a-Ga7Si14Se79 (at.%); ML-HSE06 (remark: a learned potential made the glass); estimated band gap Eg excluding band-tail states 2.26 eV
a-(La2O3)0.437(Al2O3)0.244(SiO2)0.319; ML-HSE06 (remark: a learned potential made the glass); estimated band gap including tail states 5.37 eV
a-Si0.76Al0.24O0.979N0.6; ML-r2SCAN (remark: a learned potential made the glass); estimated band gap including tail states 3.71 eV
a-Si0.88Mg0.12O1.462N0.279; ML-HSE06 (remark: a learned potential made the glass); estimated band gap including tail states 4.90 eV
amorphous Sb88Sc12 oxynitride with 33% N; ML-HSE06 (remark: a learned potential made the glass); estimated band gap including tail states 2.61 eV
a-Ga8Si16As12Te11Se53 (at.%); ML-HSE06 (remark: a learned potential made the glass); estimated band gap Eg excluding band-tail states 2.21 eV
amorphous Si84Mg16 oxynitride with 35% N; ML-r2SCAN (remark: a learned potential made the glass); estimated band gap including tail states 3.54 eV
amorphous Si66Y29Ti5 oxynitride with 39% N; ML-HSE06 (remark: a learned potential made the glass); estimated band gap including tail states 3.62 eV
amorphous Be63Al31Ta6 oxide; ML-r2SCAN (remark: a learned potential made the glass); estimated band gap including tail states 4.05 eV
a-Ge11Sb23Te66 (at.%); ML-r²SCAN+D3 (remark: a learned potential made the glass); estimated band gap Eg excluding band-tail states 0.92 eV
a-Ta28Se72 (at.%); ML-HSE06 (remark: a learned potential made the glass); estimated band gap Eg excluding band-tail states 2.15 eV
amorphous Ge44As16Se19Te21; ML-HSE06 (remark: a learned potential made the glass); estimated band gap Eg excluding band-tail states 1.44 eV
a-Si38Te23Se39 (at.%); ML-HSE06 (remark: a learned potential made the glass); estimated band gap Eg excluding band-tail states 2.36 eV
a-Ge8As24Te68 (at.%); ML-HSE06 (remark: a learned potential made the glass); estimated band gap Eg excluding band-tail states 1.31 eV
a-Ge22Te46S32 (at.%); ML-HSE06 (remark: a learned potential made the glass); estimated band gap Eg excluding band-tail states 1.72 eV
a-Ga9Ge4Se87 (at.%); ML-r²SCAN+D3 (remark: a learned potential made the glass); estimated band gap Eg excluding band-tail states 1.45 eV